formula; space group; case; functional; remark; ionization potential [eV]
Na7Ni3Se7; P-1; (001) surface; ML-r2SCAN+rVV10; -; 3.49
BeSiO3(01-12); R-3c, no. 167; -; ML-r²SCAN; -; 7.45
NaMg2AlS4(103); I-42m, no. 121; -; ML-r²SCAN; -; 5.73
Ho2Ac(OH)9(12-30); P6_3/m, no. 176; -; ML-r²SCAN; 4f levels left out; 5.64
Ba3P2Se8; P-3m1; (0001) surface; ML-r2SCAN+rVV10; -; 4.34
CsMgSbTe3(10-1); P2_1/m, no. 11; -; ML-r2SCAN+rVV10; -; 3.84
Ba2Sr2As2O(001); I4/mmm, no. 139; -; ML-r²SCAN; -; 2.61
Sr2AuAlO5; Pnma; (130) surface; ML-r²SCAN; -; 4.96